# Values estimated by a neural network for materials that may not exist (not first-principles results)

ML-r²SCAN run on La6Zn7In2PtAu6 (space group P-4m2) finished: formation energy = -0.69 eV per atom